Surrogate-model predictions

According to ML-predicted r2SCAN meta-GGA, Re migration by the vacancy mechanism in SiC (space group F-43m) (3C, on Si's site, paired with a vacancy of Si, charge -1) has a migration barrier of 4.32 eV.